Estimates for ideal, clean interfaces

Calculations on orthorhombic Nb$_5$B$_6$ (010) on top of tetragonal InGaP$_2$ (112) [zincblende (110)] with ML-predicted r²SCAN+rVV10 (remark: this method failed a lab check: work of separation) yield an ideal work of separation of 3 J m-2. With ML-predicted r²SCAN+rVV10, we obtain for hexagonal Re (10$\bar{1}$1) on top of orthorhombic SrCaGe (100) (remark: this method failed a lab check: work of separation) an ideal work of separation of 1.5 J m-2. With ML-predicted r²SCAN+rVV10, we obtain for cubic YB$_6$ (110) on top of tetragonal Nb$_5$Te$_4$ (100) an ideal work of separation of 0.6 J m-2. Calculations on I41/a HfGeO4(001) on P2/c MgWO4(010) with ML-predicted r²SCAN+rVV10 yield an ideal work of separation of 1.6 J m-2. Calculations on TiN(001) on La2O3(0001) (A-type sesquioxide structure) with ML-predicted r²SCAN+rVV10 (remark: this method failed a lab check: a work of adhesion's change between two substrates) yield an ideal work of separation of 1 J m-2. With ML-predicted r²SCAN+rVV10, we obtain for tetragonal TaAs (103) on top of fluorite-type PrH$_2$ (111) an ideal work of separation of 1.8 J m-2. With ML-predicted r²SCAN+rVV10, we obtain for Fm-3m NiSi2(111) on I-42d MgGeP2(110) (remark: this method failed a lab check: work of separation) an ideal work of separation of 1.3 J m-2. With ML-predicted r²SCAN+rVV10, we obtain for cubic LaPd$_3$ (110) on top of tetragonal AuI (001) (remark: this method failed a lab check: work of separation) an ideal work of separation of 1 J m-2. Calculations on I4mm BaSrTi2O6(110) [perovskite (100)] on P21/c TaON(100) with ML-predicted r²SCAN+rVV10 yield an ideal work of separation of 0.9 J m-2. Calculations on tetragonal NbP (103) on top of cubic BaS (100) with ML-predicted r²SCAN+rVV10 (remark: this method failed a lab check: work of separation) yield an ideal work of separation of 0.6 J m-2. With ML-predicted r²SCAN+rVV10, we obtain for Fm-3m GdSb(100) on Fm-3m NdSe(100) an ideal work of separation of 1.6 J m-2. Calculations on tetragonal CsAuCl$_3$ (001) on top of c-BN (100) with ML-predicted r²SCAN+rVV10 yield an ideal work of separation of 0.3 J m-2. With ML-predicted r²SCAN+rVV10, we obtain for the body-centered cubic Ta (110)/hexagonal BaNiO3 (10-10) interface (remark: this method failed a lab check: work of separation) an ideal work of separation of 2.6 J m-2. Calculations on η′-Cu$_6$Sn$_5$ (001) on top of tetragonal Sr$_2$ZnN$_2$ (001) with ML-predicted r²SCAN+rVV10 (remark: this method failed a lab check: work of separation) yield an ideal work of separation of 1 J m-2. Calculations on cubic Fe (110) on top of hexagonal YGa$_2$ (10$\bar{1}$1) with ML-predicted r²SCAN+rVV10 yield an ideal work of separation of 3.2 J m-2. With ML-predicted r²SCAN+rVV10, we obtain for L12 NbIr$_3$ (111) on top of α-Cr$_2$O$_3$ (01$\bar{1}$2) (remark: this method failed a lab check: work of separation) an ideal work of separation of 2.6 J m-2. Calculations on cubic ScPt (110) on top of cubic NaF (100) with ML-predicted r²SCAN+rVV10 (remark: this method failed a lab check: work of separation) yield an ideal work of separation of 0.8 J m-2. With ML-predicted r²SCAN+rVV10, we obtain for cubic CoSi (100) on top of hcp Lu (0001) an ideal work of separation of 3.9 J m-2. With ML-predicted r²SCAN+rVV10, we obtain for cubic TiC (100) on top of β-Mo$_2$N (101) an ideal work of separation of 3.8 J m-2. With ML-predicted r²SCAN+rVV10, we obtain for C15 YNi$_2$ (111) on top of cubic GaSb (111)A (remark: this method failed a lab check: work of separation) an ideal work of separation of 2.8 J m-2. Calculations on Fm-3m PtIn2(110) on Cmc21 BaZnF4(110) with ML-predicted r²SCAN+rVV10 (remark: this method failed a lab check: work of separation) yield an ideal work of separation of 0.7 J m-2. Calculations on tetragonal NbAs (001) on top of cubic LaRu$_2$ (100) with ML-predicted r²SCAN+rVV10 yield an ideal work of separation of 3.9 J m-2. Calculations on orthorhombic Mo$_2$C (010) on top of hexagonal Ta$_4$AlC$_3$ (0001) with ML-predicted r²SCAN+rVV10 yield an ideal work of separation of 5 J m-2. With ML-predicted r²SCAN+rVV10, we obtain for antifluorite K$_2$S (111) on top of cubic CdTe (111)A an ideal work of separation of 0.5 J m-2.